Estimates, from a fitted model

# ML-estimated highest zone-centre phonon frequency [cm⁻¹]; ML-estimated Hill shear modulus [gigapascals]; ML-estimated Debye characteristic temperature [kelvin]
CsZrSN = 690 25.6 240
Mg₀.₈Sn₀.₂O = 580 78 590
monoclinic SmZnBi₅O₁₀ [P2₁/c] = 660 33.7 260
cubic Ba₃N₂ [Ia3̄] = 410 13.9 170
ILiO₆Sr₂ = 740 49.1 410
Zn2Ge = 190 36.2 320
Ba₂NaBr₀.₀₁Cl₀.₉₉O₆ = 840 35.9 360
Rb₂PdSi₂ = 660 11.9 190
K₀.₀₄Cs₀.₉₆SO₃ = 1200 8.7 190
Ca₁.₁₁Sr₀.₈₉Si₂O₆ = 1100 55 540
Cs₂Hf₀.₉₉Sb₀.₀₁Cl₆ = 320 6.9 140
K₂NaGa₀.₉₉V₀.₀₁F₆ = 540 27.7 400
SrTl18S3I14 = 170 7.4 100
Ti₀.₁₇Mg₀.₈₃N = 830 78 690
BaC₂O₂ = 2000 18.0 260
Dy₇Ni₂Se₂ = 180 29.3 220
SrWN₂ = 730 111 420
monoclinic SrB₄Nb₂O₁₂ [C2/c] = 1400 45.3 470
RbVSeF4 = 680 10.2 200
Sr₂CeGe₄Bi₆O₂₁ = 830 35.6 310
RbCaGe2Sb2P2 = 390 16.4 220
Cs2TeW2C4 = 1400 21.6 170
RbEuF₃ = 310 20.5 250
CuH(SO₄)₂ = 2300 19.6 340
Li₀.₀₄K₀.₉₆F = 240 16.1 330
AgBiF₄ = 410 20.0 230
Rb₂Na₀.₁₅K₀.₈₅ScF₆ = 520 19.5 310
SmAl₃Sc₄O₁₂ = 790 105 690
GaSiTe₃ = 500 15.7 180
Co2O = 470 45.2 360
hexagonal SbBr₅ [P6₃/mmc] = 270 4.46 110
cubic MgZnPr₀.₁Fe₃.₉O₈ [Fd3̄m] = 700 67 570